{"compound": "monoclinic NaNbSiO5", "space_group": "C2/c", "system": "(001) surface plane", "method": "ML-RPBE", "C adsorption energy (RPBE) [eV]": 4.5}
{"compound": "trigonal Au2Sb3Te", "space_group": "P-3m1", "system": "(0001) surface plane", "method": "ML-RPBE", "H adsorption energy (RPBE) [eV]": 0.5}
{"compound": "tetragonal HfTa2B", "space_group": "P4/nmm", "system": "(001) surface plane", "method": "an ML model of the study of adsorption in HSE06 (starting from r2SCAN's structures)", "HSE06 adsorption energy of H [eV]": -0.9}
{"compound": "orthorhombic HfVZn2", "space_group": "Pmn21", "system": "(010) surface plane", "method": "an ML model of the study of adsorption in HSE06 (starting from r2SCAN's structures)", "HSE06 adsorption energy of COOH [eV]": -2.1}
{"compound": "orthorhombic Ga2GeO5", "space_group": "Pnnm", "system": "(100) surface plane", "method": "an ML model of the study of adsorption in HSE06 (starting from r2SCAN's structures)", "HSE06 adsorption energy of H [eV]": -0.3}
{"compound": "monoclinic Lu5Ir2Ba12", "space_group": "C2/m", "system": "(001) surface plane", "method": "ML-r2SCAN", "ΔE_H* (r2SCAN) [eV]": -0.8}
{"compound": "Nb3Sb", "space_group": "Pm-3n", "system": "(211) surface", "method": "an ML model of the study of adsorption in HSE06+D4 (starting from r2SCAN's structures)", "HSE06+D4 adsorption energy of oxygen [eV]": -2.7}
{"compound": "trigonal LuScTiRu3", "space_group": "P3m1", "system": "(0001) surface plane", "method": "ML-RPBE", "H adsorption energy (RPBE) [eV]": -0.8}
{"compound": "orthorhombic La5Sb4Te", "space_group": "Immm", "system": "(101) surface plane", "method": "an ML model of the study of adsorption in HSE06 (starting from r2SCAN's structures)", "HSE06 adsorption energy of CO [eV]": -0.6}
{"compound": "monoclinic Sc5PbS5", "space_group": "C2/m", "system": "(010) surface plane", "method": "ML-RPBE", "O adsorption energy (RPBE) [eV]": -0.7}
{"compound": "monoclinic Sc4Ta2AlZn3", "space_group": "P2/m", "system": "(100) surface plane", "method": "ML-r2SCAN", "NH3 adsorption energy (r2SCAN) [eV]": -1.2}
{"compound": "Mg3Fe4Ga", "space_group": "R-3m", "system": "(01-18) surface", "method": "ML-RPBE", "Cl adsorption energy (RPBE) [eV]": -1.8}
{"compound": "cubic Ba2AlTaO6", "space_group": "Fm-3m", "system": "(211) surface plane", "method": "ML-RPBE", "N adsorption energy (RPBE) [eV]": 2.1}
{"compound": "monoclinic PdPtBi6", "space_group": "C2/m", "system": "(112) surface plane", "method": "an ML model of the study of adsorption in HSE06 (starting from r2SCAN's structures)", "HSE06 adsorption energy of H [eV]": 0.1}
{"compound": "FeRh4", "space_group": "I4/m", "system": "(100) surface", "method": "ML-RPBE", "H adsorption energy (RPBE) [eV]": -0.4}
{"compound": "orthorhombic Zr4SnN2", "space_group": "Cmcm", "system": "(021) surface plane", "method": "an ML model of the study of adsorption in HSE06+D4 (starting from r2SCAN's structures)", "HSE06+D4 adsorption energy of chlorine [eV]": -3.2}
{"compound": "tetragonal HfAuZn3", "space_group": "I4mm", "system": "(100) surface plane", "method": "ML-r2SCAN", "H2O adsorption energy (r2SCAN) [eV]": -0.9}
{"compound": "rhombohedral Zn4Fe6Ag6Sn4Pd", "space_group": "R3m", "system": "(0001) surface plane", "method": "an ML model of the study of adsorption in HSE06 (starting from r2SCAN+rVV10's structures)", "HSE06 adsorption energy of S [eV]": -0.3}
{"compound": "ZnInSn", "space_group": "P-1", "system": "(100) surface", "method": "ML-RPBE", "ΔE_ads(OH) at the RPBE level [eV]": 0.2}
{"compound": "monoclinic Hf3TeSb7", "space_group": "P21/m", "system": "(100) surface plane", "method": "ML-RPBE", "N adsorption energy (RPBE) [eV]": -0.2}
{"compound": "PtAl2", "space_group": "P-3m1", "system": "(0001) surface", "method": "an ML model of the study of adsorption in HSE06 (starting from r2SCAN's structures)", "HSE06 adsorption energy of H [eV]": -0.2}
{"compound": "orthorhombic Nd2NiO4", "space_group": "Cmce", "system": "(111) surface plane", "method": "ML-RPBE", "C adsorption energy (RPBE) [eV]": 3.8}
{"compound": "Th5Mg3Zr5In3AgPt", "space_group": "P42/nnm", "system": "(100) surface", "method": "an ML model of the study of adsorption in HSE06 (starting from r2SCAN's structures)", "HSE06 adsorption energy of S [eV]": -3.6}
{"compound": "CoY5(InO3)6", "space_group": "P-1", "system": "(122) surface", "method": "an ML model of the study of adsorption in HSE06 (starting from r2SCAN's structures)", "HSE06 adsorption energy of H2O [eV]": -1.1}
{"compound": "orthorhombic BaAg", "space_group": "Pnma", "system": "(101) surface plane", "method": "ML-r2SCAN", "ΔE_S* (r2SCAN) [eV]": -3.0}
{"compound": "monoclinic Sr2Mg15Al5Zn4", "space_group": "P2/m", "system": "(001) surface plane", "method": "an ML model of the study of adsorption in HSE06+D4 (starting from r2SCAN's structures)", "adsorption energy E_ads of OH calculated using HSE06 with the D4 dispersion correction [eV]": -1.7}
{"compound": "AlGaSi2", "space_group": "Fm-3m", "system": "(100) surface", "method": "ML-RPBE", "N adsorption energy (RPBE) [eV]": -0.3}
{"compound": "Mg6CuSi6Ag3Pt2", "space_group": "R-3m", "system": "(10-14) surface", "method": "an ML model of the study of adsorption in HSE06+D4 (starting from r2SCAN+rVV10's structures)", "HSE06+D4 adsorption energy of hydrogen [eV]": -0.5}
{"compound": "tetragonal Co4Si3O12", "space_group": "I-42d", "system": "(110) surface plane", "method": "an ML model of the study of adsorption in HSE06 (starting from r2SCAN's structures)", "HSE06 adsorption energy of F [eV]": 0.7}
{"compound": "monoclinic Ni3Sn4", "space_group": "C2/m", "system": "(20-1) surface plane", "method": "ML-RPBE", "H adsorption energy (RPBE) [eV]": 0.0}
{"compound": "hexagonal Ba2Zn15CrGaNi", "space_group": "P63/mmc", "system": "(0001) surface plane", "method": "ML-r2SCAN", "ΔE_F* (r2SCAN) [eV]": -2.0}
{"compound": "orthorhombic Y2Ti4W2N5", "space_group": "Amm2", "system": "(010) surface plane", "method": "an ML model of the study of adsorption in HSE06 (starting from r2SCAN+rVV10's structures)", "HSE06 adsorption energy of O [eV]": -2.6}